## TiSc$_{2}$CaO$_{6}$ (R3)
ML-r2SCAN results
maximum longitudinal piezoelectric coefficient e$_{33}$*: 0.94 C/m²

## Cu$_{4}$O$_{7}$Au$_{5}$ (P1)
ML-r2SCAN+U and HSE06 results
maximum longitudinal piezoelectric coefficient e$_{33}$*: 0.25 C/m²

## In$_{4}$FeMgO$_{8}$ (Cm)
ML-r2SCAN+U and HSE06 results
maximum longitudinal piezoelectric coefficient e$_{33}$*: 0.27 C/m²

## SnBi$_{2}$BeO$_{6}$ (R3)
ML-r2SCAN results
maximum longitudinal piezoelectric coefficient e$_{33}$*: 4.90 C/m²

## Al$_{2}$PtIr$_{2}$Nb$_{3}$Sb (I$\bar{4}$m2)
ML-r2SCAN results
maximum longitudinal piezoelectric coefficient e$_{33}$*: 0.47 C/m²

## In$_{2}$Sr$_{2}$O$_{5}$ (Ima2)
ML-r2SCAN results
maximum longitudinal piezoelectric coefficient e$_{33}$*: 0.64 C/m²

## Bi$_{2}$Ga$_{3}$Gd$_{15}$Te$_{5}$S$_{35}$ (P6$_{3}$)
ML-r2SCAN and HSE06 results
maximum longitudinal piezoelectric coefficient e$_{33}$*: 0.86 C/m²

## CaSrBaSbAs (Cmc2$_{1}$)
ML-r2SCAN+rVV10 and r2SCAN results
maximum longitudinal piezoelectric coefficient e$_{33}$*: 0.26 C/m²

## Ta$_{3}$OBr$_{7}$ (P3m1)
ML-r2SCAN+rVV10 and r2SCAN results
maximum longitudinal piezoelectric coefficient e$_{33}$*: 0.37 C/m²

## Ba5Bi2O10 (C2221)
ML-r2SCAN and HSE06 results
maximum longitudinal piezoelectric coefficient e$_{33}$*: 0.07 C/m²

## ordered In$_{0.125}$Al$_{0.875}$Sb (Pmn2$_{1}$)
ML-r2SCAN+rVV10 and r2SCAN results
maximum longitudinal piezoelectric coefficient e$_{33}$*: 0.12 C/m²

## PtNbCoO$_{6}$ (R3)
ML-r2SCAN results
maximum longitudinal piezoelectric coefficient e$_{33}$*: 0.93 C/m²

## GaNaMnF$_{6}$ (P312)
ML-r2SCAN+U and HSE06 results
maximum longitudinal piezoelectric coefficient e$_{33}$*: 0.05 C/m²

## MgCuBaGeSe$_{4}$ (C2)
ML-r2SCAN+rVV10 and r2SCAN results
maximum longitudinal piezoelectric coefficient e$_{33}$*: 0.41 C/m²

## NbSrSbO$_{6}$ (P312)
ML-r2SCAN results
maximum longitudinal piezoelectric coefficient e$_{33}$*: 0.14 C/m²

## SnAg$_{3}$F$_{7}$ (Cm)
ML-r2SCAN results
maximum longitudinal piezoelectric coefficient e$_{33}$*: 0.36 C/m²

## DyO$_{2}$H (Pmn2$_{1}$)
ML-r2SCAN results
maximum longitudinal piezoelectric coefficient e$_{33}$*: 0.91 C/m²

## K5Nd4Si4O16F (I-4)
ML-r2SCAN results
maximum longitudinal piezoelectric coefficient e$_{33}$*: 0.08 C/m²

## Rb4ZnV5O15Cl (P4)
ML-r2SCAN results
maximum longitudinal piezoelectric coefficient e$_{33}$*: 0.52 C/m²

## SnMg$_{2}$Se$_{4}$ (I$\bar{4}$2m)
ML-r2SCAN+rVV10 and r2SCAN results
maximum longitudinal piezoelectric coefficient e$_{33}$*: 0.21 C/m²

## Na3CrO4F (P-43m)
ML-r2SCAN results
maximum longitudinal piezoelectric coefficient e$_{33}$*: 0.41 C/m²

## Zn$_{3}$MgSi$_{4}$O$_{12}$ (R3)
ML-r2SCAN results
maximum longitudinal piezoelectric coefficient e$_{33}$*: 0.18 C/m²

## Cu$_{3}$Li$_{9}$P$_{4}$Se$_{12}$O$_{4}$ (P312)
ML-r2SCAN results
maximum longitudinal piezoelectric coefficient e$_{33}$*: 0.22 C/m²

## Y$_{4}$CaO$_{10}$ (Pmm2)
ML-r2SCAN+U and HSE06 results
maximum longitudinal piezoelectric coefficient e$_{33}$*: 0.39 C/m²

## Gd$_{4}$Na$_{5}$Si$_{4}$O$_{16}$F (I$\bar{4}$)
ML-r2SCAN results
maximum longitudinal piezoelectric coefficient e$_{33}$*: 0.15 C/m²

## V$_{3}$TiS$_{4}$ (I222)
ML-r2SCAN results
maximum longitudinal piezoelectric coefficient e$_{33}$*: 0.48 C/m²

## In$_{5}$AgTe$_{4}$Se$_{4}$ (P$\bar{4}$2m)
ML-r2SCAN+rVV10 and r2SCAN results
maximum longitudinal piezoelectric coefficient e$_{33}$*: 0.21 C/m²

## Co$_{4}$O$_{7}$F$_{5}$ (P1)
ML-r2SCAN+U and HSE06 results
maximum longitudinal piezoelectric coefficient e$_{33}$*: 0.50 C/m²

## ZrSiTe$_{4}$ (Cmc2$_{1}$)
ML-r2SCAN+rVV10 and r2SCAN results
maximum longitudinal piezoelectric coefficient e$_{33}$*: 0.37 C/m²

## Mg2Si2AsP3 (C2)
ML-r2SCAN+rVV10 and r2SCAN results
maximum longitudinal piezoelectric coefficient e$_{33}$*: 0.23 C/m²

## ScGeTaO$_{6}$ (P4$_{2}$nm)
ML-r2SCAN results
maximum longitudinal piezoelectric coefficient e$_{33}$*: 0.86 C/m²

## CdSrNa$_{2}$As$_{2}$ (Pmc2$_{1}$)
ML-r2SCAN results
maximum longitudinal piezoelectric coefficient e$_{33}$*: 0.52 C/m²